Surrogate-model predictions for materials that may not exist (not first-principles results):

PdMo4Re5 [P4/mmm]; ML-r2SCAN; transverse sound velocity 2.94 km s⁻¹
IrBa3AgO6 [R-3c]; ML-r2SCAN; transverse sound velocity 2.19 km s⁻¹
Sr2TiAu3Ga4 [P-4m2]; ML-r2SCAN; transverse sound velocity 1.81 km s⁻¹
Ba2Rh6NiB [R-3m]; ML-r2SCAN; transverse sound velocity 2.18 km s⁻¹